Values estimated by a neural network (not first-principles results)

Q: What does ML-r2SCAN+rVV10 give for Cd (0001)/AlN (10−10) (wurtzite type) (remark: this method failed a lab check)?
A: The interfacial cleavage energy is 1.19 J/m2.

Q: What does ML-r2SCAN+rVV10 give for CuZn (110)/B-terminated VB₂ (0001) (aluminium diboride type) (remark: this method failed a lab check)?
A: The interfacial cleavage energy is 3.12 J/m2.

Q: What does ML-r2SCAN+rVV10 give for CuZn (110)/Al-terminated AlB₂ (10−14) (aluminium diboride type) (remark: this method failed a lab check)?
A: The interfacial cleavage energy is 2.36 J/m2.

Q: What does ML-r2SCAN+rVV10 give for TiN (001)/LiYF₄ (112) (scheelite type) (remark: this method failed a lab check)?
A: The interfacial cleavage energy is 0.65 J/m2.

Task: estimate the ML-r2SCAN+rVV10 result for Ag(001) on KBr(001) (rock salt structure) (remark: this method failed a lab check).
Answer: interfacial cleavage energy 0.39 J/m2

Task: estimate the ML-r2SCAN+rVV10 result for W (110)/Mo₂N (001) (anti-anatase type) (remark: this method failed a lab check).
Answer: interfacial cleavage energy 4.53 J/m2

Q: What does ML-r2SCAN+rVV10 give for W (110)/Ga₂O₃ (010) (β-gallia structure) (remark: this method failed a lab check)?
A: The interfacial cleavage energy is 3.05 J/m2.

Q: What does ML-r2SCAN+rVV10 give for Ta (110)/LaGaO₃ (120) (orthorhombic perovskite type) (remark: this method failed a lab check)?
A: The interfacial cleavage energy is 2.55 J/m2.